Estimates for ideal, clean interfaces

{"formula": "LaRh (010) grown on trivanadium silicide (110)", "xc": "ML-estimated r²SCAN+rVV10", "separation work [J m-2]": 2.62}
{"formula": "CuAu3 (110) grown on PtCoO2 (01-12)", "xc": "ML-estimated r²SCAN+rVV10", "separation work [J m-2]": 1.73}
{"formula": "niobium carbide (110) (rock salt type) with a nickel (111) overlayer", "xc": "ML-estimated r²SCAN+rVV10", "remark": "this method has passed no lab check, and failed one on pairs that react", "ideal work of separation (W_sep) [J m-2]": 4.41}
{"formula": "I4/mcm Zr2Ni(110) on I4/mcm V5Si3(101)", "xc": "ML-estimated r²SCAN+rVV10", "separation work [J m-2]": 4.21}
{"formula": "pentatitanium trisilicide (10-10) grown on PrPt2 (100)", "xc": "ML-estimated r²SCAN+rVV10", "separation work [J m-2]": 3.73}
{"formula": "gold (100) grown on niobium (111)", "xc": "ML-estimated r²SCAN+rVV10", "separation work [J m-2]": 3.81}
{"formula": "PtCoO2 (01-12) grown on Zr3Te (101)", "xc": "ML-estimated r²SCAN+rVV10", "separation work [J m-2]": 3.24}
{"formula": "Pm-3m ScAl3(110) on Fd-3m LaPt2(100)", "xc": "ML-estimated r²SCAN+rVV10", "separation work [J m-2]": 2.92}
{"formula": "platinum monogermanide (001) grown on Co2FeAl (110)", "xc": "ML-estimated r²SCAN+rVV10", "separation work [J m-2]": 2.91}
{"formula": "I4/mcm TiSb2(110) on P21/m HfTe3(001)", "xc": "ML-estimated r²SCAN+rVV10", "separation work [J m-2]": 0.81}
{"formula": "bismuth (01-12) grown on rubidium bromide (110)", "xc": "ML-estimated r²SCAN+rVV10", "remark": "this method failed a lab check: work of separation", "separation work [J m-2]": 0.22}
{"formula": "cesium lead chloride (110) grown on Bi2In4S9 (100)", "xc": "ML-estimated r²SCAN+rVV10", "separation work [J m-2]": 0.26}
{"formula": "platinum (100) grown on zirconium trialuminide (001)", "xc": "ML-estimated r²SCAN+rVV10", "separation work [J m-2]": 6.56}
{"formula": "P4/mbm YB4(100) on Cmcm HfTe5(010)", "xc": "ML-estimated r²SCAN+rVV10", "separation work [J m-2]": 1.24}
{"formula": "carbon (001) (diamond structure) with an aluminum (111) overlayer", "xc": "ML-estimated r²SCAN+rVV10", "remark": "this method failed its lab check", "ideal work of separation (W_sep) [J m-2]": 2.85}
{"formula": "Pnma Ru2Si(100) on Fm-3m Na2Se(111)", "xc": "ML-estimated r²SCAN+rVV10", "remark": "this method failed a lab check: work of separation", "separation work [J m-2]": 1.13}
{"formula": "Ir(111) on MgO(001) (rock salt structure)", "xc": "ML-estimated r²SCAN+rVV10", "remark": "this method failed a lab check: a work of adhesion's change between two substrates", "ideal work of separation (W_sep) [J m-2]": 1}
{"formula": "Ti2AlC (0001) grown on LaMg3 (111)", "xc": "ML-estimated r²SCAN+rVV10", "separation work [J m-2]": 2.52}
{"formula": "P21/c As2S3(010) on R-3m RbLaS2(0001)", "xc": "ML-estimated r²SCAN+rVV10", "separation work [J m-2]": 0.26}
{"formula": "P42/nmc Nb4O5(100) on P41212 Ti5Si4(101)", "xc": "ML-estimated r²SCAN+rVV10", "separation work [J m-2]": 3.55}
{"formula": "yttrium hexaboride (110) grown on TaIr3 (100)", "xc": "ML-estimated r²SCAN+rVV10", "separation work [J m-2]": 4.41}
{"formula": "titanium (10-11) grown on TlAsS2 (001)", "xc": "ML-estimated r²SCAN+rVV10", "remark": "this method failed a lab check: work of separation", "separation work [J m-2]": 3.66}
{"formula": "platinum diarsenide (110) grown on xenon (110)", "xc": "ML-estimated r²SCAN+rVV10", "separation work [J m-2]": 0.25}
{"formula": "silica (100) (I-42d) grown on Sr3GeO (100)", "xc": "ML-estimated r²SCAN+rVV10", "separation work [J m-2]": 2.65}
{"formula": "Co2MnSi (211) grown on Co2FeSi (100)", "xc": "ML-estimated r²SCAN+rVV10", "separation work [J m-2]": 4.41}
{"formula": "YNi2 (111) grown on CaSnF6 (01-12)", "xc": "ML-estimated r²SCAN+rVV10", "remark": "this method failed a lab check: work of separation", "separation work [J m-2]": 2.66}
{"formula": "P42/mnm TaO2(100) on Pm-3n Mo3Ge(110)", "xc": "ML-estimated r²SCAN+rVV10", "separation work [J m-2]": 2.46}
{"formula": "nickel arsenide (10-10) grown on lithium phosphate (100)", "xc": "ML-estimated r²SCAN+rVV10", "remark": "this method failed a lab check: work of separation", "separation work [J m-2]": 0.3}
{"formula": "RbLaSe2 (10-14) grown on lutetium niobate (110)", "xc": "ML-estimated r²SCAN+rVV10", "separation work [J m-2]": 0.83}
{"formula": "P4/mmm PdHg(101) on F-43m NdPdBi(100)", "xc": "ML-estimated r²SCAN+rVV10", "remark": "this method failed a lab check: work of separation", "separation work [J m-2]": 1.62}
{"formula": "Cu3Sn (100) grown on Ta6S (100)", "xc": "ML-estimated r²SCAN+rVV10", "separation work [J m-2]": 2.82}
{"formula": "P6222 NbGe2(0001) on Pm-3m FeNi3(100)", "xc": "ML-estimated r²SCAN+rVV10", "separation work [J m-2]": 4.49}